# Learned estimates of DFT results

We ran ML-r²SCAN+rVV10 on barium perrhenate (P42/nmc) and found that its formation enthalpy is -2.15 eV per atom.